Values estimated by a neural network for materials that may not exist.

AgLaSi2O6 [C2/c], B dopant on a Si site (B_Si) / an ML model of the study of a defect (r2SCAN, against HSE06's band edges, with one trapped carrier's self-interaction removed) (remark: further charges may be stable) / defect formation energy E_f (EF at midgap, most favorable chemical potentials): 0.49 eV
CuSe2AlS4 [I-42m], F dopant on a Se site (F_Se), in the growth that favours it most / ML-r2SCAN with HSE06 band edges (remark: further charges may be stable) / midgap formation energy: 1.42 eV
Ba2CdBi2 [Pbcm], Cd-on-Ba antisite (Cd_Ba), in the growth that favours it most / ML-r2SCAN+rVV10 with HSE06 band edges (remark: further charges may be stable) / midgap formation energy: 0.94 eV
SrAl2O4 [P21], La on Sr's site, in the growth that favours it most / ML-r2SCAN with HSE06 band edges (remark: further charges may be stable) / midgap formation energy: -1.19 eV
CdTe [P63mc], Li on Cd's site, in the growth that favours it most / ML-r2SCAN+rVV10 with HSE06 band edges (remark: further charges may be stable) / midgap formation energy: 0.16 eV
Pr3LuO6 [R-3], H interstitial defect (H_i) / an ML model of the study of a defect (r2SCAN, against HSE06's band edges) (remark: further charges may be stable) / defect formation energy E_f (EF at midgap, most favorable chemical potentials): 0.86 eV
GdSc3O6 [P21/c], Zr on Sc's site, in the growth that favours it most / ML-r2SCAN with HSE06 band edges (remark: further charges may be stable) / midgap formation energy: -1.31 eV
tin antimonide [C2/m], missing Sn atom (V_Sn), in the growth that favours it most / ML-r2SCAN+rVV10 with HSE06 band edges (remark: further charges may be stable) / midgap formation energy: 1.15 eV
La6WO12 [R-3], Nd dopant on a La site (Nd_La), in the growth that favours it most / ML-r2SCAN with HSE06 band edges (remark: further charges may be stable) / midgap formation energy: 0.03 eV
CaAl2S4 [P4/nbm], Ca on Al's site, in the growth that favours it most / ML-r2SCAN+rVV10 with HSE06 band edges (remark: further charges may be stable) / midgap formation energy: 1.41 eV
BGa2Sb3 [Cc], B on Ga's site, in the growth that favours it most / ML-r2SCAN+rVV10 with HSE06 band edges (remark: further charges may be stable) / midgap formation energy: 1.36 eV
K2CuP [Cmcm], Mg dopant on a Cu site (Mg_Cu), in the growth that favours it most / ML-r2SCAN with HSE06 band edges (remark: further charges may be stable) / midgap formation energy: 1.24 eV
Cu2ZnO3 [Cmc21], Al dopant on a Cu site (Al_Cu), in the growth that favours it most / ML-r2SCAN with HSE06 band edges (remark: further charges may be stable) / midgap formation energy: 1.07 eV
Zn2TeSe [R3m], Ag on Zn's site / an ML model of the study of a defect (r2SCAN+rVV10, against HSE06's band edges) (remark: further charges may be stable) / defect formation energy E_f (EF at midgap, most favorable chemical potentials): 0.13 eV
KFeSe2 [Imm2], Se-on-Fe antisite (Se_Fe), in the growth that favours it most / ML-r2SCAN with HSE06 band edges (remark: further charges may be stable) / midgap formation energy: 1.20 eV
Cu3VSe4 [P-43m], Br on Se's site, in the growth that favours it most / ML-r2SCAN with HSE06 band edges (remark: further charges may be stable) / midgap formation energy: 1.09 eV
ZnIn2SnAs4 [I-42m], H interstitial defect (H_i) / an ML model of the study of a defect (r2SCAN+rVV10, against HSE06's band edges) (remark: further charges may be stable) / defect formation energy E_f (EF at midgap, most favorable chemical potentials): 1.38 eV
K5AgP2 [P63/mmc], missing K atom (V_K), in the growth that favours it most / ML-r2SCAN with HSE06 band edges (remark: further charges may be stable) / midgap formation energy: 0.79 eV
BaSrCaWO6 [Pc], La on Sr's site, in the growth that favours it most / ML-r2SCAN with HSE06 band edges (remark: further charges may be stable) / midgap formation energy: -1.40 eV
boron nitride [P63mc], H interstitial defect (H_i), in the growth that favours it most / ML-r2SCAN with HSE06 band edges (remark: further charges may be stable) / midgap formation energy: 5.33 eV
Li6NBr3 [P21/c], H interstitial defect (H_i), in the growth that favours it most / ML-r2SCAN with HSE06 band edges (remark: further charges may be stable) / midgap formation energy: 0.59 eV
Mg2Si2As3P [C2], B on Si's site, in the growth that favours it most / ML-r2SCAN with HSE06 band edges (remark: further charges may be stable) / midgap formation energy: 1.54 eV
YRhO3 [Pnma], Sr on Y's site / an ML model of the study of a defect (r2SCAN, against HSE06's band edges, with one trapped carrier's self-interaction removed) (remark: further charges may be stable) / defect formation energy E_f (EF at midgap, most favorable chemical potentials): 0.20 eV
NaScSi [P4/nmm], N dopant on a Si site (N_Si), in the growth that favours it most / ML-r2SCAN with HSE06 band edges (remark: further charges may be stable) / midgap formation energy: 1.77 eV
gallium arsenide [P63mc], Ni dopant on an As site (Ni_As), in the growth that favours it most / ML-r2SCAN with HSE06 band edges (remark: further charges may be stable) / midgap formation energy: 1.79 eV
YAsP4 [P21/m], Se interstitial defect (Se_i) / an ML model of the study of a defect (r2SCAN, against HSE06's band edges) (remark: further charges may be stable) / defect formation energy E_f (EF at midgap, most favorable chemical potentials): 2.42 eV
ZnSb2 [I4122], interstitial Zn / an ML model of the study of a defect (r2SCAN+rVV10, against HSE06's band edges) (remark: further charges may be stable) / defect formation energy E_f (EF at midgap, most favorable chemical potentials): 0.55 eV
In2GeS4 [Pnma], N dopant on a S site (N_S), in the growth that favours it most / ML-r2SCAN with HSE06 band edges (remark: further charges may be stable) / midgap formation energy: 2.23 eV
MgZn2Se3 [Imm2], Zn-on-Mg antisite (Zn_Mg), in the growth that favours it most / ML-r2SCAN with HSE06 band edges (remark: further charges may be stable) / midgap formation energy: -0.05 eV
Be15Cd2Hg3S20 [P-43m], missing Be atom (V_Be), in the growth that favours it most / ML-r2SCAN with HSE06 band edges (remark: further charges may be stable) / midgap formation energy: 0.75 eV
barium stannate [Pnma], Ba-on-Sn antisite (Ba_Sn), in the growth that favours it most / ML-r2SCAN with HSE06 band edges (remark: further charges may be stable) / midgap formation energy: 5.59 eV
ZnGa3ON3 [P1], Cr dopant on a Ga site (Cr_Ga) / an ML model of the study of a defect (r2SCAN, against HSE06's band edges) (remark: further charges may be stable) / defect formation energy E_f (EF at midgap, most favorable chemical potentials): 1.05 eV